Predictions of a model fitted to DFT for real and hypothetical materials (not calculations):

When Sb (0001) on a ZrSi (210) substrate is calculated with ML-r²SCAN+rVV10 (remark: this method failed a lab check), the ideal work of separation is 0.95 J/m^2.
We ran ML-r²SCAN+rVV10 on Pb (111) on an α-silicon nitride-structured Si<sub>3</sub>N<sub>4</sub> (0001) substrate (remark: this method failed a lab check) and found that its ideal work of separation is 0.78 J/m^2.
When K (110) on a CaO (001) substrate is calculated with ML-r²SCAN+rVV10 (remark: this method failed a lab check), the ideal work of separation is 0.19 J/m^2.
We ran ML-r²SCAN+rVV10 on In (101) on a MgF<sub>2</sub> (101) substrate (remark: this method failed a lab check) and found that its ideal work of separation is 0.32 J/m^2.
We ran ML-r²SCAN+rVV10 on Au (111) on a Ta<sub>2</sub>O<sub>5</sub> (100) substrate (remark: this method failed a lab check) and found that its ideal work of separation is 0.58 J/m^2.
We ran ML-r²SCAN+rVV10 on Cu<sub>3</sub>Au (111) on a HfSi (111) substrate (remark: this method failed a lab check) and found that its ideal work of separation is 2.87 J/m^2.
When RuAl (110) on a TaN-terminated ε-TaN-structured TaN (0001) substrate is calculated with ML-r²SCAN+rVV10 (remark: this method failed a lab check), the ideal work of separation is 2.93 J/m^2.
When Cd(0001) on RuSi(110) (caesium chloride structure) is calculated with ML-r²SCAN+rVV10 (remark: this method failed a lab check), the ideal work of separation is 1.59 J/m^2.